A machine-learned model estimated all of the following values to approximate the stated functional; they are not calculations or measurements. Some random noise has been added.

Q: What is the estimated HSE06 defect-pair binding energy (all species neutral, positive for attraction) for W occupying one Ge site and the Nb_i defect side by side in SiGe? A: 2.34 eV.
For the interface between Sb(0001) and B-ended ZrB2(0001) (aluminium diboride structure) containing N impurities at 1.9e14 cm⁻² (remark: not checked against measurements), estimated r2SCAN gives the interfacial work of separation (both surfaces relaxed, impurity retained by the one that binds it more strongly) as 0.34 J/m².
When an extra N atom between lattice sites at the interface of SiGe(110) with an overlayer of Hf5Ge3 (remark: an idealized interface) is treated with estimated r2SCAN, the segregation energy is -2.1 eV.
Within estimated HSE06, the association energy (energy released on pairing, with all species neutral) for Cr on the Si sublattice next to an interstitial B atom in SiGe, ordered as zinc blende (the real alloy is random) comes to about 2.6 eV.
For a film of Co(0001) on ZrSiO4(100) (zircon structure) with C at a dose of 7.6e14 cm^-2 at the interface (remark: not checked against measurements), we find the estimated r2SCAN impurity-modified work of separation to be about 0.67 J/m².
The value we adopt for the estimated r2SCAN dopant segregation energy (best interface site relative to the semiconductor interior, negative if the interface is preferred) of P occupying one Si site at the interface between Mo3Ge and Si(110) (remark: an idealized interface) is about -0.8 eV.
Next is polar orthorhombic hafnia-type ZrO2(210) coated with Pd(111), with S at a dose of 9.5e14 cm^-2 at the boundary (remark: not checked against measurements), where estimated r2SCAN puts the relaxed film-substrate work of separation at about 0.27 J/m².
